* CdAuGaO4 (space group Cmcm, #63): ML-HSE06 hybrid DFT predicted energy gap 2.46 eV
* Al0.3125Ga0.6875As0.625P0.375/GaAs0.375P0.625 heterojunction, (001) orientation, at the in-plane lattice constant of In0.25Ga0.75As: ML-HSE06 + SOC (remark: this method failed a lab check) CBO (GaAs0.375P0.625 relative to Al0.3125Ga0.6875As0.625P0.375) -0.11 eV